Surrogate-model predictions

[surrogate HSE06] α-Al2O3, Si_Al substitution next to interstitial Co (remark: shallow levels aren't counted): -3/-4 charge-state transition energy above the VBM = 7.99 eV
[ML-HSE06] monoclinic HfO2, substitutional La on the Hf sublattice next to a Li_Hf substitution: binding energy of the complex formed via La_Hf(-1) + Li_Hf(-3) → La_Hf–Li_Hf(-4) = -0.22 eV
[estimated r2SCAN] SiC (space group F-43m), diffusing F interstitials with charge +1, 3C: energy barrier for diffusion (excluding formation) = 2.24 eV
[ML-estimated HSE06] monoclinic ZrO2, complex of a single H interstitial and a single K atom replacing Zr at nearest-neighbour separation (remark: shallow levels aren't counted): -2/-4 ionization level above the VBM = 4.56 eV